Machine-learning estimates, not calculations

Within ML-predicted r2SCAN+rVV10, Fm-3m InTe(100) on P-6m2 MoP(10-11) is found to have a W_sep of 1.65 J m⁻². an Ag(100)/WS2(0001) junction was studied in ML-predicted r2SCAN+rVV10 (remark: this method failed a lab check: work of separation), where its W_sep equals 0.76 J m⁻². a TbZn(111)/Bi2Te3(0001) junction was studied in ML-predicted r2SCAN+rVV10 (remark: this method failed a lab check: work of separation), where its W_sep equals 2.26 J m⁻². a ZrTe2(0001)/NiS(02-21) junction was studied in ML-predicted r2SCAN+rVV10, where its W_sep equals 0.46 J m⁻². Within ML-predicted r2SCAN+rVV10, a MnPt(001)/Ru2B3(10-12) junction is found to have a W_sep of 4.53 J m⁻². a MgAu(111)/Au(111) junction was studied in ML-predicted r2SCAN+rVV10, where its W_sep equals 2.18 J m⁻². a HfSi2(010)/BaSiN2(010) junction was studied in ML-predicted r2SCAN+rVV10 (remark: this method failed a lab check: work of separation), where its W_sep equals 0.62 J m⁻². Within ML-predicted r2SCAN+rVV10, Li(110) on top of N-terminated tungsten carbide-structured TaN(10−12) (remark: this method has passed no lab check, and failed one on pairs that react) is found to have a W_sep of 2.47 J m⁻². a MoSe2(0001)/InSe(0001) (P-6m2) junction was studied in ML-predicted r2SCAN+rVV10, where its W_sep equals 0.25 J m⁻². Within ML-predicted r2SCAN+rVV10, a Na(110)/4H SiC(11-20) junction (remark: this method failed a lab check: work of separation) is found to have a W_sep of 1.18 J m⁻². a ZrN(100)/NbGe2(0001) junction was studied in ML-predicted r2SCAN+rVV10, where its W_sep equals 2.22 J m⁻². Within ML-predicted r2SCAN+rVV10, a Nb(110)/tetragonal MoO2(100) junction is found to have a W_sep of 3.31 J m⁻². La(111) on KBr(001) (rock salt structure) was studied in ML-predicted r2SCAN+rVV10 (remark: this method failed a lab check: a work of adhesion's change between two substrates), where its W_sep equals 0.44 J m⁻². a cubic TaN(100)/BaCl2(100) junction was studied in ML-predicted r2SCAN+rVV10 (remark: this method failed a lab check: work of separation), where its W_sep equals 0.63 J m⁻². Within ML-predicted r2SCAN+rVV10, Ba(110) on top of ZrC(110) (remark: this method has passed no lab check, and failed one on pairs that react) is found to have a W_sep of 2.04 J m⁻². Within ML-predicted r2SCAN+rVV10, a Pt3Ge(101)/LaPb3(110) junction is found to have a W_sep of 2.31 J m⁻². Within ML-predicted r2SCAN+rVV10, a TaO2(110)/TiO2(101) (I41/amd) junction (remark: this method failed a lab check: work of separation) is found to have a W_sep of 1.38 J m⁻². Within ML-predicted r2SCAN+rVV10, a Ta2C(0001)/Ti(0001) junction is found to have a W_sep of 5.09 J m⁻². a Sr(10-10)/ferroelectric orthorhombic HfO2(100) junction was studied in ML-predicted r2SCAN+rVV10 (remark: this method failed a lab check: work of separation), where its W_sep equals 1.21 J m⁻². a SiO2(001) (P41212)/tetragonal HfO2(100) junction was studied in ML-predicted r2SCAN+rVV10, where its W_sep equals 2.92 J m⁻². a Cu3Au(100)/RbSmO2(0001) junction was studied in ML-predicted r2SCAN+rVV10 (remark: this method failed a lab check: work of separation), where its W_sep equals 0.46 J m⁻². Within ML-predicted r2SCAN+rVV10, Ibam V6Si5(010) on R-3m KLaO2(10-14) (remark: this method failed a lab check: work of separation) is found to have a W_sep of 1.11 J m⁻². Within ML-predicted r2SCAN+rVV10, a LaCu2(10-11)/Lu(10-10) junction is found to have a W_sep of 2.49 J m⁻². Within ML-predicted r2SCAN+rVV10, P-3m1 TiTe2(0001) on P63/mmc Mg(0001) is found to have a W_sep of 0.75 J m⁻².